Machine-learning estimates, not calculations

| Crystal | Theory | Remark | Work of separation [J/m²] |
|---|---|---|---|
| In(110)/Nb21S8(100) interface | surrogate r2SCAN+rVV10 | - | 2.22 |
| Ti2C(100)/Pb(111) interface | surrogate r2SCAN+rVV10 | - | 1.85 |
| Pnma NiGe(001) on Pnma Pt2Ge3(201) | surrogate r2SCAN+rVV10 | - | 2.18 |
| PtSi(100)/Nb(110) interface | surrogate r2SCAN+rVV10 | - | 4.05 |
| ScPd3(110)/Pt2Si(112) interface | surrogate r2SCAN+rVV10 | - | 3.75 |
| CoSn(10-10)/Mg3NF3(100) interface | surrogate r2SCAN+rVV10 | this method failed a lab check: work of separation | 1.21 |
| Ti5Si4(100)/LaSn3(111) interface | surrogate r2SCAN+rVV10 | - | 2.22 |
| W2C(101)/NbAs2(001) interface | surrogate r2SCAN+rVV10 | - | 3.96 |
| P4/nmm InBi(001) on I4/mcm Co2B(110) | surrogate r2SCAN+rVV10 | - | 2.71 |
| Cmcm Pd3Te2(010) on P-3m1 CaZn2P2(10-11) | surrogate r2SCAN+rVV10 | this method failed a lab check: work of separation | 1.37 |
| Ru2B3(10-10)/cubic CdS(110) interface | surrogate r2SCAN+rVV10 | this method failed a lab check: work of separation | 1.55 |
| P42/mnm RuO2(101) on Fm-3m GdSb(100) | surrogate r2SCAN+rVV10 | - | 2.48 |
| P-6m2 MoP(0001) on Fd-3m ZrW2(111) | surrogate r2SCAN+rVV10 | - | 6.72 |
| β-Co(110)/IrGe4(0001) interface | surrogate r2SCAN+rVV10 | - | 3.47 |
| Ta(110)–andalusite-structured Al2SiO5(101) interface | surrogate r2SCAN+rVV10 | this method failed a lab check: a work of adhesion's change between two substrates | 1.57 |
| TiSi(110)/Ni2Si(001) interface | surrogate r2SCAN+rVV10 | - | 3.78 |